Predictions of a model fitted to DFT (not calculations):

[ML-DFT-r2SCAN] MgSc2O4 [Imma, no. 74]: m* (hole polaron) = 5.5 m0
[ML-DFT-r2SCAN] BaBeH4 [I-4m2, no. 119]: m* (hole polaron) = 1.94 m0
[ML-DFT-r2SCAN] Mg4Zn8Te3Se9 [P2]: m* (hole polaron) = 0.86 m0
[ML-DFT-r2SCAN] Ag2MnO3 [P212121, no. 19]: m* (hole polaron) = 2.54 m0
[ML-r²SCAN+rVV10 and r²SCAN] Am4MgCd2HgS10 [C2/c, no. 15]: m* (hole polaron) = 2.11 m0
[ML-r²SCAN+rVV10 and r²SCAN] BaMg6Sn5Bi2As6 [P63/mmc, no. 194]: m* (hole polaron) = 0.38 m0
[ML-r²SCAN+rVV10 and r²SCAN] NaCaAs [P-62m]: m* (hole polaron) = 0.54 m0
[ML-DFT-r2SCAN] Mg2(SO4)S [P2/c, no. 13]: m* (hole polaron) = 4.5 m0
[ML-DFT-r2SCAN] holmium hydride oxide [F-43m, no. 216]: m* (hole polaron) = 2.48 m0
[ML-DFT-r2SCAN] Rb2Ag2SiS4 [C2/c, no. 15]: m* (hole polaron) = 3.51 m0
[ML-DFT-r2SCAN] hexagonal neodymium(III) hydroxide: m* (hole polaron) = 4.4 m0
[ML-r²SCAN+rVV10 and r²SCAN] NaP7 [I41/acd, no. 142]: m* (hole polaron) = 2.86 m0
[ML-r²SCAN+rVV10 and r²SCAN] Ca3TeS2 [P-3m1, no. 164]: m* (hole polaron) = 0.98 m0
[ML-DFT-r2SCAN] mercury(I) tellurite [P21/c, no. 14]: m* (hole polaron) = 2.18 m0
[ML-r²SCAN+rVV10 and r²SCAN] In5SbSe3S2 [R-3, no. 148]: m* (hole polaron) = 0.83 m0
[ML-DFT-r2SCAN] Cs3HSe2O8 [C2/c, no. 15]: m* (hole polaron) = 18.0 m0